A machine-learned model estimated all of the following values to approximate the stated functional; they are not calculations or measurements. Some random noise has been added.

The estimated r²SCAN result for the relaxed work of separation (cost per unit area of detaching the film, with the impurity on the more favourable face) of Cr(110) on sinoite-structured Si2N2O(010) with 11.6 atoms/nm² of N between them (remark: not checked against measurements) is about 1.20 J m⁻².
Based on estimated HSE, the pair binding energy for neutral defects (> 0 is attractive) for $\mathrm{Pd_{i}}$–$\mathrm{Zr_{Si}}$ in zinc-blende SiGe (#216, ordered alloy) is estimated at 1.5 eV.
Property: relaxed film-substrate work of separation; system: ZrO2(-111) (baddeleyite type) coated with Ir(111), with 3/4 ML of P at the boundary (remark: not checked against measurements); estimated r²SCAN value: about 0.4 J m⁻².
At the estimated r2SCAN+rVV10 level, the interfacial work of separation for an interface holding 5.1 N atoms per square nanometre between In(101) and rock salt-structured HfC(001) (remark: this method has passed no lab check, and failed one on pairs that react) is 1.3 J m⁻².
We report the estimated r²SCAN bulk-to-interface transfer energy (dopant energy at the best interface site minus that in the semiconductor) for In occupying one Si site at the interface that Si(110) forms with CuS2 (remark: an idealized interface) as about -0.46 eV.
Property: pair binding energy (isolated defects minus complex) for neutral pair from neutral constituents; system: Pt on Si's site next to Se on O's site in HfSiO4 (I41/amd); estimated HSE value: 2.5 eV.
Estimated r2SCAN+rVV10 predicts the work of adhesion (energy per area to part the interface into relaxed surfaces, leaving the impurity where the energy is lower) for Bi(0001)/rock salt-structured MgO(001) with an amount of C equivalent to 0.83 ML between film and substrate (remark: this method failed a lab check: a work of adhesion's change between two substrates) to be about 0.52 J m⁻².
With exchange and correlation described by estimated HSE, the association energy (energy cost of separating the pair) for neutral pair from neutral constituents for the complex formed by Al incorporated on the Zr sublattice and the Fe interstitial in ordered Hf0.5Zr0.5O2 (Pc, no. 7, ordered mixed crystal) is about 5.5 eV.
Question: For a complex of substitutional strontium on the silicon site and substitutional zirconium on the germanium site in zinc-blende Si0.5Ge0.5 (F-43m, ordered alloy), what is the pair binding energy for neutral pair from neutral constituents (energy released on pairing) in estimated HSE? Answer: 2.67 eV.
Property: trapping energy (energy released when the neutral cluster binds one more neutral interstitial); system: the Mo interstitial trapped by a vacancy with two Al on neighbouring lattice sites in diamond cubic Si (Fd-3m); estimated HSE value: 2.6 eV.
For the complex formed by Ni in an interstitial position and substitutional Cu (Ni_i–Cu_Si) in diamond cubic Si (Fd-3m), the pairing energy (neutral defects, isolated defects minus complex) at the estimated HSE level of theory is 1.61 eV.
Entry for the Mg_Si substitutional defect at the buried interface of YZn-covered Si(110) (remark: an idealized interface): estimated r²SCAN interface segregation energy (lowest-energy interface site minus semiconductor bulk site) = -3.26 eV.
At the estimated HSE level, the E_bind (isolated defects minus complex) for neutral defects for the N_Ge–Nb_Ge complex in zinc-blende Si0.5Ge0.5 (F-43m, an ordered alloy) is 1.4 eV.
We report the estimated r²SCAN interface segregation energy (referenced to the dopant inside the semiconductor, negative if the best interface site attracts it) for one Be atom in place of a host Si atom located at the SiGe(110)/HfN (rock salt) boundary (remark: an idealized interface) as -0.06 eV.
